Within ML-r2SCAN with HSE06's shift, a-Nb0.68Y0.16Ta0.16O2.34 (remark: a learned potential made the glass; this method failed a lab check) is found to have a predicted optical gap E_opt from Tauc extrapolation of 4.3 eV.
Within ML-r²SCAN, orthorhombic lanthanum magnesium tantalum nitride LaMg2TaN4 (space group #31) (remark: without LO-TO splitting) is found to have a highest-frequency Γ mode without LO–TO splitting of 825 1/cm.
O-site N (N_O) in triclinic C6H12O2 (space group #2) was studied in ML-HSE (remark: further charges may be stable), where its donor level (0/+) above Ev equals 0.8 eV.
Fd-3m TiW(100) [bcc (100)] on Fm-3m VN(100), fit 2 was studied in ML-r2SCAN+rVV10 (remark: this method failed a lab check), where its ideal work of separation equals 3.9 J m⁻².
Within an ML model of the study of a defect (r2SCAN, against HSE06's band edges), N-site C (C_N) in sinoite (disilicon dinitride oxide) (remark: further charges may be stable) is found to have a defect formation energy at mid-gap under the most favorable growth conditions of 1.5 eV.
triclinic As8H8N4S (space group #2) was studied in ML-HSE, where its predicted band gap equals 2.6 eV.
Within ML-r2SCAN+D3, a-Te0.69Sb0.31 (remark: a learned potential made the glass) is found to have a predicted E_gap (excl. tail states) of 0.9 eV.
orthorhombic Mg-Pd-Bi compound Mg2Pd3Bi5(121) (space group #72) was studied in ML-r2SCAN+rVV10, where its work function equals 4.1 eV.
A neutral vacancy on the Li sublattice (V_Li) in orthorhombic lithium lanthanum thallium oxide LiLaTl2O4 (space group #62) (at the Li-rich extreme) was studied in ML-r²SCAN, where its E_form equals 4.1 eV.
Ba6Th7Ga5Ag7Pt7 (space group P63/mmc) was studied in ML-r²SCAN, where its modulus of rigidity (G) equals 22 GPa.
Within ML-r2SCAN+rVV10, triclinic C4H6Cl2N2NiV (space group #2) is found to have a formation enthalpy of -0.4 eV atom⁻¹.
Within ML-r²SCAN, a single Ru ↔ La site swap in orthorhombic La-Ru compound La3Ru (space group #62) (charge: 0) is found to have an E_f (close antisite pair) of 3.7 eV.